These calculated values have been blurred a little, so none is exact

At the approximate HSE06 hybrid DFT level, a pair made of N-site P and Ga-site Mn in wurtzite gallium nitride (space group P63mc) shows an association energy (> 0 is attractive) for Mn_Ga^{×} + P_N^{×} → (Mn_Ga-P_N)^{×} of 0.86 eV.
According to approximate HSE06 hybrid DFT, Al on Hf's site next to Al on Hf's site in HfO2 (space group Pca21) (remark: the host may rearrange around Al_Hf–Al_Hf(0)) has an association energy (> 0 is attractive) for Al_Hf^{×} + Al_Hf^{×} → (Al_Hf-Al_Hf)^{×} of 1.58 eV.